At the ML-DFT (r2SCAN) level, Zn2V2O7 (P-1) (at 300 K) shows a lattice thermal diffusivity of 0.8 mm²/s.

According to ML-DFT (r2SCAN), orthorhombic Li3BSe3 (Pnma, orthorhombic) (T = 300 K) has a lattice thermal diffusivity of 1.1 mm²/s.

According to ML-DFT (r2SCAN), monoclinic Mg3BaO4 (P2/c, monoclinic) (T = 300 K) has a lattice thermal diffusivity of 1.5 mm²/s.

According to ML-DFT (r2SCAN), orthorhombic LaTa3O9 (Pnma, orthorhombic) (T = 300 K) has a lattice thermal diffusivity of 1.3 mm²/s.

At the ML-r2SCAN+rVV10 level, monoclinic Ca2Sn2Sb3As (C2, monoclinic) (T = 300 K) shows a lattice thermal diffusivity of 0.9 mm²/s.

According to ML-DFT (r2SCAN), tetragonal In5SnIrSi2O8S (I4, tetragonal) (T = 300 K) has a lattice thermal diffusivity of 0.7 mm²/s.

According to ML-DFT (r2SCAN), tetragonal Rb2NiSiS4 (I-4, tetragonal) (T = 300 K) has a lattice thermal diffusivity of 0.7 mm²/s.

At the ML-r2SCAN+rVV10 level, Mg4ZnS5 (I-4) (at 300 K) shows a lattice thermal diffusivity of 10 mm²/s.

According to ML-r2SCAN+U, orthorhombic GaAlCoO4 (Imma, orthorhombic) (T = 300 K) has a lattice thermal diffusivity of 10 mm²/s.

According to ML-r2SCAN+U, ZrPdO4 (C2/m) (at 300 K) has a lattice thermal diffusivity of 9 mm²/s.

According to ML-DFT (r2SCAN), trigonal LaCoIrO6 (P-31c, trigonal) (T = 300 K) has a lattice thermal diffusivity of 2.1 mm²/s.

At the ML-DFT (r2SCAN) level, triclinic Sb2Si15As16S15 (P1, triclinic) (T = 300 K) shows a lattice thermal diffusivity of 2.3 mm²/s.

At the ML-r2SCAN+U level, trigonal Li2MnRh2O5 (P3m1, trigonal) (T = 300 K) shows a lattice thermal diffusivity of 6 mm²/s.

At the ML-r2SCAN+rVV10 level, rhombohedral TlBiS2 (R-3m, rhombohedral) (T = 300 K) shows a lattice thermal diffusivity of 0.8 mm²/s.

According to ML-DFT (r2SCAN), Ba2Gd(SO3)2F3 (Pbcn) (at 300 K) has a lattice thermal diffusivity of 0.5 mm²/s.

According to ML-DFT (r2SCAN), rhombohedral RbMgH3 (R-3m, rhombohedral) (T = 300 K) has a lattice thermal diffusivity of 4 mm²/s.